# Values estimated by a neural network for possibly hypothetical materials

- a-Si0.35Al0.34La0.31O1.02N0.44: ML-r2SCAN+rVV10 (remark: a learned potential made the glass) formation energy -2.72 eV/atom
- YInS3 (P63cm), interstitial S: ML-r2SCAN with HSE06 band edges (remark: further charges may be stable) transition level above valence band (+1/0) 0.72 eV